# Values estimated by a neural network (not first-principles results)

Within ML-r2SCAN+U, In₂MgGeO₆ (space group R3, #146) is found to have a shear modulus G of 82 GPa.
K₃ClO₅ (space group Cmcm, #63) was studied in ML-hybrid DFT (HSE06), where its electronic dielectric constant equals 2.20.
Within ML-r2SCAN+rVV10, the CuPd(110)/NiGe(111) interface (remark: this method failed a lab check) is found to have a separation work of 3.03 J/m².
Within ML-DFT (r2SCAN), the Nb₃GaNa₆Si₆O₂₄(1-20) surface (space group P1, #1) is found to have a surface formation energy of 1.07 J/m².